Estimates, from a fitted model

ML-estimated volume per atom V₀ [Å³]:
NaCs$_2$VS$_4$ is 31.7
Mg$_3$Si$_2$H$_4$Te$_9$ is 27.6
SrZnH$_{16}$O$_8$F$_4$ [Cmce] is 8.91
Ca$_2$Cd$_2$HN$_3$ is 14.67
YbBa$_2$B$_2$BrO$_6$ is 15.94
Eu$_3$LiSi$_6$Cu$_3$O$_{20}$ is 12.40
Li$_2$CaH$_6$C$_4$N$_4$O$_3$ is 10.82
HgAlF$_5$ is 12.64